# ML estimates for possibly hypothetical materials (not first-principles results)

When rhombohedral ZnPdF<sub>6</sub>(01-12) deposited on rhombohedral ZnSnF<sub>6</sub>(01-12) is calculated with ML-r2SCAN+rVV10 (remark: this method failed a lab check), the work per unit area to separate the interface into two free surfaces is 0.85 J/m².